Estimated by a model fitted to DFT

* P-3m1 CaO2H2(0001) on Fm-3m K2PdCl6(111): ML-r²SCAN+rVV10 work per unit area to separate the interface into two free surfaces 0.4 J/m^2
* P6/mmm YSi2(11-20) on Fm-3m SrF2(111): ML-r²SCAN+rVV10 (remark: this method failed a lab check: work of separation) work per unit area to separate the interface into two free surfaces 0.81 J/m^2
* Cmcm ZrSi2(010)/Fm-3m ScSb(100) junction: ML-r²SCAN+rVV10 work per unit area to separate the interface into two free surfaces 1.96 J/m^2
* P-6m2 MoP(10-11) on P-6m2 LiPd(0001): ML-r²SCAN+rVV10 work per unit area to separate the interface into two free surfaces 2.99 J/m^2